1. Pd2Cu12SnAu9 (P4mm), (001) surface: ML-r²SCAN surface energy γ 0.88 J/m2
2. Fm-3m PbSe(100)/P6_3/mmc InSe(0001) heterojunction: ML-r2SCAN+rVV10 with HSE06 band edges barrier height for holes going from PbSe to InSe 1.18 eV
3. WO(As2O7) (C2/m): ML-GW (G0W0 from r2SCAN) predicted band-gap energy 4.53 eV
4. monolayer PtTe2 contacted by PdTe2: ML-r2SCAN+rVV10 with HSE06 band edges (remark: this method failed a lab check) n-type SBH 0.67 eV
5. Ti2Ga in contact with 6H-SiC(0001): ML-r²SCAN interface energy 1.18 J/m2
6. Au30Ni4Mg8Y4Ba21 (R-3m): ML-r²SCAN shear elastic modulus 16.5 GPa
7. V2Zn3TeO10 (P2_1/c): ML-HSE06 predicted band-gap energy 4.26 eV
8. Mg3Cu (Pnma): ML-r²SCAN enthalpy of formation -0.04 eV atom⁻¹
9. monolayer ZrSe2 contacted by Ir(110): ML-r2SCAN+rVV10 with HSE06 band edges (remark: this method failed a lab check) n-type SBH 0.48 eV
10. sodium metaphosphate (P-1), chlorine-on-oxygen substitution (Cl_O), defect formation energy minimized over growth conditions: ML-r2SCAN with HSE06 band edges (remark: further charges may be stable) defect formation energy at mid-gap 1.80 eV
11. IrReTa2(201) surface (P4/mmm): ML-r²SCAN work function 4.35 eV
12. BeK2GeS4 (C2/c): ML-r²SCAN (remark: without LO-TO splitting) highest-frequency Γ mode without LO–TO splitting 560 cm⁻¹
13. melt-quenched amorphous (Al2O3)0.76(La2O3)0.24: ML-HSE06 (remark: a learned potential made the glass) predicted energy gap including band tails 5.28 eV
14. amorphous As57S43: ML-r2SCAN+rVV10 (remark: a learned potential made the glass) formation energy -0.01 eV atom⁻¹
15. MgAl2O4(001) covered by Ni(001): ML-r2SCAN+rVV10 (remark: this method failed a lab check) reversible work per unit area to separate the interface into two free surfaces 1.16 J/m2
16. ErVO4 (I41/a), interstitial H: an ML model of the study of a defect (r2SCAN, against HSE06's band edges) (remark: further charges may be stable) ΔEf of the defect at midgap under optimal growth conditions for its formation 0.37 eV
17. P-4m2 CdZnTe2(100) [zincblende (110)]/Fm-3m NaCl(100) heterojunction: ML-r2SCAN+rVV10 with HSE06 band edges barrier height for holes going from CdZnTe2 to NaCl 2.74 eV
18. Al4Zn7Mg3Se15 (Cm), neutral missing magnesium atom (v_Mg), Mg-rich growth conditions: ML-r²SCAN defect formation enthalpy ΔHf 1.54 eV
19. C12H17N4O6P (Pmn2_1), missing oxygen atom (v_O): ML-DD-RSH-CAM (remark: further charges may be stable) (+1/0) thermodynamic transition level above the valence band edge 1.87 eV
20. melt-quenched amorphous 33.6La2O3·47.3SiO2·19.1Al2O3: ML-r2SCAN+rVV10 (remark: a learned potential made the glass) formation energy -3.44 eV atom⁻¹
21. melt-quenched amorphous 59.5SiO2·19Al2O3·21.4CaO: ML-r2SCAN+rVV10 (remark: a learned potential made the glass) elastic modulus 79 GPa
22. HfVF6 (Cmc21): ML-r²SCAN enthalpy of formation -3.69 eV atom⁻¹
23. AuAgGa2 (P-4m2): ML-r²SCAN shear elastic modulus 17.7 GPa
24. LaPO4(010) covered by Ga(010): ML-r2SCAN+rVV10 (remark: this method failed a lab check) reversible work per unit area to separate the interface into two free surfaces 0.47 J/m2
25. V5Cr3Si2PdPt2 (P-4m2): ML-r²SCAN predicted band-gap energy 0.00 eV
26. Ga2Al3Sr2 (Cmcm): ML-r²SCAN plasma frequency 3.13 eV
27. Y2SnS4 (Fd-3m), at T = 300 K: ML-r²SCAN lattice thermal conductivity κl in the absence of isotopic disorder 2.31 W m⁻¹ K⁻¹
28. LaPO4(010) covered by TiAl(101): ML-r2SCAN+rVV10 (remark: this method failed a lab check) reversible work per unit area to separate the interface into two free surfaces 0.81 J/m2
29. Ag3As2B2(021) surface (Cmmm): ML-r²SCAN work function 4.77 eV
30. GaEr3S6 (Cmc2_1): ML-r²SCAN (remark: 4f levels left out) predicted band-gap energy 2.52 eV
31. Sn6Nb6Tb(10-11) surface (P6/mmm): ML-r²SCAN OOH adsorption energy (r2SCAN) 1.92 eV
32. Au3Sr3Rb4BrCl12 (P-1): ML-r2SCAN+U+rVV10 electron effective mass 0.70 mₑ